Estimates for ideal, clean interfaces

{"compound": "Au (110) (Fm-3m) deposited on Ni3C (01-12) (R-3c)", "method": "surrogate r2SCAN+rVV10", "work of separation (WoS) [J m⁻²]": 3.24}
{"compound": "Pm-3n W(111) on Im-3m Cr(111)", "method": "surrogate r2SCAN+rVV10", "work of separation (WoS) [J m⁻²]": 5.51}